Estimates, from a fitted model

# ML-estimated forbidden gap [eV]; ML-estimated total thermal conductivity [W/(m K)]; ML-estimated energy of formation [eV/atom]; ML-estimated static dielectric constant; ML-estimated mean atomic volume [Å³]
Ca<sub>0.2</sub>Eu<sub>0.001</sub>Mg<sub>1.799</sub>Si<sub>2</sub>O<sub>6</sub> 8.08 5.7 -3.24 7.2 10.45
ordered V<sub>2</sub>CoSi<sub>0.5</sub>Ge<sub>0.5</sub>O<sub>8</sub> 2.03 2.41 -2.21 9.4 12.19
AgLuI<sub>4</sub> (space group Fd-3m) 3.18 0.465 -1.13 8.0 36.8
RbCo<sub>0.75</sub>Mn<sub>0.25</sub>As 0.37 2.23 -0.40 10.9 26.6
Na<sub>2</sub>EuGeS<sub>4</sub> 2.55 1.48 -1.42 10.1 23.3
Ge<sub>0.9</sub>Si<sub>0.1</sub>O<sub>2</sub> 5.14 8.0 -2.06 7.3 12.76
Hg3CoO3 1.72 1.45 -0.73 12.1 16.76
Ba3Sn1.42Bi1.58Se8 1.30 0.465 -1.21 29.5 30.4
Ca<sub>3</sub>Ga<sub>2</sub>P<sub>4</sub> 1.64 3.05 -1.01 16.8 22.4
VBi(SO4)2 2.27 1.66 -1.65 16.9 12.97
ZnS<sub>0.1</sub>O<sub>0.9</sub> 2.93 11.2 -1.73 8.6 12.78
Rb<sub>2</sub>NaVCl<sub>6</sub> (space group Fm-3m) 2.60 1.01 -2.00 6.5 26.2
SrReH9 3.73 2.23 -0.22 8.5 9.66
Yb<sub>0.9</sub>Lu<sub>0.1</sub>VO<sub>4</sub> 3.77 4.08 -3.15 12.3 12.90
In<sub>6.98</sub>Al<sub>0.02</sub>P<sub>3</sub>As<sub>4</sub> 0.79 13.0 -0.33 13.8 26.7
GeN (space group F-43m) 2.35 66 -0.14 10.3 13.48
Cs<sub>2</sub>SnCl<sub>5.44</sub>Br<sub>0.56</sub> 4.18 0.64 -1.78 6.5 31.4
HfGeSe<sub>4</sub> 1.27 1.23 -0.90 18.1 23.9
WS<sub>1.2</sub>O<sub>0.8</sub> 1.90 42.3 -1.26 13.1 15.67
Sb8Br2O11 2.86 1.48 -1.37 16.4 18.66
Cu0.8Ag1.2MgSn3S8 1.35 1.17 -0.63 13.9 21.0
Cr2KBiO8 1.97 1.54 -1.71 17.9 14.93
Rb<sub>2</sub>Mo<sub>3</sub>Te<sub>3</sub>O<sub>16</sub> 3.17 1.26 -1.73 20.8 15.56
Ge<sub>2</sub>Te<sub>2</sub>P<sub>2</sub>Se<sub>3</sub> 1.08 0.97 -0.18 30.6 25.4